{"formula": "amorphous P36Sb13Se51", "xc": "ML-r²SCAN+D3", "remark": "a learned potential made the glass", "energy of formation [eV per atom]": -0.1}
{"formula": "NiAs (10-10) on top of tetragonal HfO2 (001)", "xc": "ML-r²SCAN+rVV10 with HSE06 band edges", "remark": "this method failed a lab check", "n-type barrier height [eV]": 2.2}
{"formula": "amorphous Sn–Ge–O (27.3 at.% Sn, 6 at.% Ge and 66.7 at.% O)", "xc": "ML-r²SCAN+rVV10", "remark": "a learned potential made the glass", "Young's modulus [GPa]": 115}
{"formula": "Rh3Ta4", "sg": "C2/m", "xc": "ML-DFT (PBEsol)", "shear modulus G [GPa]": 83}
{"formula": "Br6Na3Tl", "sg": "C2", "xc": "ML-r²SCAN+rVV10", "effective mass (holes) [m₀]": 4}
{"formula": "VPd3 in contact with Ga2AsSb (001)", "xc": "ML-r2SCAN meta-GGA", "specific interface energy γ_i [J m-2]": 0.0}
{"formula": "C9H3F5O2", "sg": "P-1", "xc": "ML-r²SCAN+rVV10", "predicted bandgap [eV]": 2.9}
{"formula": "amorphous Si–Ti–Al–O (19.7 at.% Si, 10.8 at.% Ti, 3.4 at.% Al and 66.1 at.% O)", "xc": "ML-r²SCAN+rVV10", "remark": "a learned potential made the glass", "density [g/cm3]": 2.7}
{"formula": "Ba6La2Al4O15", "sg": "P2/c", "xc": "ML-HSE06 hybrid DFT", "high-frequency dielectric constant": 3.4}
{"formula": "NiRh5", "sg": "Pmmm", "case": "(110) slab", "xc": "ML-r²SCAN+rVV10", "E_surf [J m-2]": 2.7}
{"formula": "Li-exchanged natrolite (Li2Al2Si3O10·2H2O)", "xc": "ML-r2SCAN meta-GGA", "effective mass (holes) [m₀]": 10}
{"formula": "Ga3AsSe3", "sg": "R3m", "xc": "ML-r²SCAN+rVV10", "CBM effective mass [m₀]": 0.13}
{"formula": "CaPSb", "sg": "Cmcm", "case": "neutral Sb vacancy, Sb-rich", "xc": "ML-r²SCAN+rVV10", "formation energy E_f [eV]": 0.6}
{"formula": "AgInO8S2", "sg": "R-3", "case": "carbon atom occupying a sulfur lattice site", "xc": "ML-HSE06 hybrid DFT", "remark": "further charges may be stable", "(1+/0) defect level above the top of the valence band [eV]": 0.7}
{"formula": "SrSnO3/CaZrO3 on BaTi0.25Ge0.75O3(001)", "xc": "an ML model of a dielectric-dependent hybrid + SOC", "remark": "this method failed a lab check", "valence band offset of SrSnO3 with respect to CaZrO3 [eV]": -0.3}
{"formula": "Li2MnS4Ti", "sg": "P2/m", "case": "(101) slab", "xc": "ML-r2SCAN meta-GGA", "E_surf [J m-2]": 0.4}
{"formula": "amorphous In–Ga–Sn–O (16.3 at.% In, 11.8 at.% Ga, 9.9 at.% Sn and 62 at.% O)", "xc": "ML-r2SCAN meta-GGA", "remark": "a learned potential made the glass", "low-frequency dielectric constant": 15}
{"formula": "amorphous In–Ge–Zr–O (17.4 at.% In, 12 at.% Ge, 6.9 at.% Zr and 63.8 at.% O)", "xc": "ML-r2SCAN meta-GGA", "remark": "a learned potential made the glass", "low-frequency dielectric constant": 15}
{"formula": "GaK", "sg": "Pnma", "xc": "ML-r2SCAN meta-GGA", "plasma energy ħω_p [eV]": 2.1}
{"formula": "As3Hg2Sb", "sg": "P212121", "case": "(001) slab", "xc": "ML-r2SCAN meta-GGA", "E_surf [J m-2]": 0.2}
{"formula": "Pd12Zr", "sg": "Fm-3m", "xc": "ML-r2SCAN meta-GGA", "bulk resistivity at room temperature [μΩ·cm]": 20}
{"formula": "amorphous SiO2/HfO2 with an oxide layer of V, at 3.6×10¹⁴ cations/cm²", "xc": "ML-r2SCAN meta-GGA", "remark": "a learned potential made the glass; this method failed a lab check; the HfO2 is largely crystalline", "V_t shift [V]": -0.23}
{"formula": "In0.1875Ga0.8125Sb/In0.375Ga0.625As0.5625P0.4375 on GaAs(001)", "xc": "ML-HSE06 + SOC", "remark": "this method failed a lab check", "conduction band offset of In0.375Ga0.625As0.5625P0.4375 with respect to In0.1875Ga0.8125Sb [eV]": -0.1}
{"formula": "As2Be4Te", "sg": "I-4m2", "case": "molybdenum atom occupying an arsenic lattice site", "xc": "ML-DD-RSH-CAM", "remark": "further charges may be stable", "(0/1-) defect level above the top of the valence band [eV]": 0.8}
{"formula": "ferric oxide", "sg": "R-3c", "case": "oxygen vacancy (Vac_O) diffusion, ion charge: -2, path: the easiest", "xc": "ML-r²SCAN+U on a learned potential's paths", "activation energy for migration [eV]": 1.3}
{"formula": "Li4ZrNbTe2O12", "sg": "P1", "xc": "ML-r2SCAN meta-GGA", "predicted bandgap [eV]": 0.0}
{"formula": "Ba4K2Se12Y2Zr", "sg": "C2/c", "xc": "ML-HSE06 hybrid DFT", "predicted bandgap [eV]": 1.7}
{"formula": "AuSb", "sg": "P63/mmc", "case": "(10-10) surface", "xc": "ML-r2SCAN meta-GGA", "vacuum work function [eV]": 4.5}
{"formula": "Cd0.9375Hg0.0625S/In0.6875Ga0.3125As0.1875Sb0.8125 heterojunction, pseudomorphic on InP(001)", "xc": "ML-HSE06 + SOC", "remark": "this method failed a lab check", "conduction band offset of In0.6875Ga0.3125As0.1875Sb0.8125 with respect to Hg0.0625Cd0.9375S [eV]": 0.3}
{"formula": "W2B on BeTe(110)", "xc": "ML-r²SCAN with HSE06 band edges", "remark": "this method failed a lab check", "n-type barrier height [eV]": 1.5}
{"formula": "MoNiTa2", "sg": "P4/mmm", "xc": "ML-r2SCAN meta-GGA", "predicted bandgap [eV]": 0.0}
{"formula": "a-HfO2–Ta3Y interface", "xc": "ML-r2SCAN meta-GGA", "remark": "a learned potential made the glass", "W_sep (unrelaxed) [J m-2]": 3.3}